{"compound": "AlAs0.8125P0.1875/In0.375Ga0.625As0.3125P0.6875 heterojunction, pseudomorphic on GaAs(110)", "method": "ML-HSE06 + SOC", "remark": "this method failed a lab check", "conduction-band edge of the second layer above that of the first layer [eV]": 0.0}
{"compound": "triclinic Rb3Cr7Pb8F41", "space_group": "P1", "system": "for T = 300 K", "method": "ML-r2SCAN+U", "isotope-pure lattice thermal conductivity (LTC) [W/m-K]": 0.7}
{"compound": "glassy P–Se (8 at.% P and 92 at.% Se)", "method": "ML-r²SCAN", "remark": "a learned potential made the glass", "total dielectric constant (electronic + ionic)": 9}
{"compound": "tetragonal Hf2ZrRu4Bi2Sb2", "space_group": "I-42m", "method": "ML-r²SCAN", "m_e* [m_e]": 0.6}
{"compound": "monoclinic LiScI4(001) slab", "space_group": "C2/m", "method": "ML-r2SCAN+D4", "VBM depth below vacuum [eV]": 6.3}
{"compound": "MgAlRhO4", "space_group": "Imma", "method": "ML-r²SCAN", "m_e* [m_e]": 0.8}
{"compound": "monoclinic Sr2P2S6", "space_group": "P21/c", "system": "antimony-on-sulfur substitution, in the growth limit that most favours this defect", "method": "ML-r2SCAN with HSE06 band edges", "remark": "further charges may be stable", "defect formation energy at mid-gap [eV]": 1.8}
{"compound": "triclinic RbNaTi2Po4", "space_group": "P-1", "method": "ML-r2SCAN+rVV10", "shear modulus μ [GPa]": 15}
{"compound": "I41/a BaWO4(001) on Pnma TiSi(110)", "method": "ML-r2SCAN+rVV10", "remark": "this method failed a lab check", "ideal work of separation (W_sep) [J m⁻²]": 1.1}
{"compound": "orthorhombic Ca5Mn2O8", "space_group": "Immm", "method": "ML-r2SCAN+U", "B_0 [GPa]": 123}
{"compound": "CuAu (101) on PtCoO2 (01−12)", "method": "ML-r2SCAN+rVV10", "remark": "this method failed a lab check", "separation work [J m⁻²]": 1.9}
{"compound": "PbHf0.25Ti0.75O3/Ba0.5Sr0.5TiO3 heterojunction, pseudomorphic on AgSbO3(001)", "method": "an ML model of a dielectric-dependent hybrid + SOC", "remark": "this method failed a lab check", "valence-band edge of the first layer above that of the second layer [eV]": 0.8}
{"compound": "YNa2Zn2GaTe2O12", "space_group": "I41/acd", "system": "(112) surface", "method": "ML-r²SCAN", "surface formation energy [J m⁻²]": 1.3}
{"compound": "monoclinic RhBi2", "space_group": "C2/m", "method": "ML-r2SCAN+rVV10", "predicted band gap [eV]": 0.0}
{"compound": "tetragonal K2MgV2O7", "space_group": "P-421m", "method": "ML-r2SCAN+U", "E_f [eV per atom]": -2.6}
{"compound": "rhombohedral Cd3SnBr8", "space_group": "R-3m", "method": "ML-r2SCAN+rVV10", "m_e* [m_e]": 0.4}
{"compound": "I4/mmm In(101) on F-43m CdTe(110)", "method": "ML-r2SCAN+rVV10", "remark": "this method failed a lab check", "ideal work of separation (W_sep) [J m⁻²]": 0.5}
{"compound": "triclinic LuPaZnBi2PtO10", "space_group": "P-1", "system": "antisite platinum on the zinc sublattice", "method": "ML-r2SCAN with HSE06 band edges", "remark": "further charges may be stable", "(+/0) donor level above the valence band [eV]": 1.8}
{"compound": "Tc–a-HfSiO4 interface", "method": "ML-r²SCAN", "remark": "a learned potential made the glass", "work of adhesion W_ad for rigid separation [J m⁻²]": 1.6}
{"compound": "Ag/AlN (10-10) contact", "method": "ML-r2SCAN with HSE06 band edges", "remark": "this method failed a lab check", "Schottky barrier to the conduction band [eV]": 3.1}
{"compound": "R-3c InF3(01-12) on C2/c LuNbO4(110)", "method": "ML-r2SCAN+rVV10 with HSE06 band edges", "valence-band edge of the film above that of the substrate [eV]": -3.2}
{"compound": "melt-quenched amorphous Ti–Zr–Ni–Hf (55 at.% Ti, 32 at.% Zr, 10 at.% Ni and 3 at.% Hf)", "method": "ML-r²SCAN", "remark": "a learned potential made the glass", "volumetric mass density [g cm⁻³]": 6.0}
{"compound": "MgMnTe2", "space_group": "P-1", "method": "ML-r²SCAN", "electronic dielectric constant": 6.6}
{"compound": "rhombohedral ScTi6N9(0001) slab", "space_group": "R-3", "method": "ML-r²SCAN", "VBM depth below vacuum [eV]": 4.1}